Machine-learning estimates, not calculations

ML-estimated r²SCAN+rVV10 run on MnPt (001)/cubic La (100) finished: ideal work of separation = 3.1 J/m2
ML-estimated r²SCAN+rVV10 run on Na(110) on VN(110) (rock salt structure) (remark: this method has passed no lab check, and failed one on pairs that react) finished: ideal work of separation = 1.5 J/m2
ML-estimated r²SCAN+rVV10 run on IrSi (011)/CoAl (100) finished: ideal work of separation = 4.6 J/m2
ML-estimated r²SCAN+rVV10 run on Mo (111)/Ni2Si (101) finished: ideal work of separation = 4.1 J/m2
ML-estimated r²SCAN+rVV10 run on Ta (110)/Ta6S (001) finished: ideal work of separation = 4.4 J/m2
ML-estimated r²SCAN+rVV10 run on F-43m VFeSb(100) on Fm-3m Rb2O(111) finished: ideal work of separation = 1.1 J/m2
ML-estimated r²SCAN+rVV10 run on LiO (10-10)/CuSbS2 (001) finished: ideal work of separation = 0.4 J/m2
ML-estimated r²SCAN+rVV10 run on A15 W (100)/Ir (111) finished: ideal work of separation = 6.1 J/m2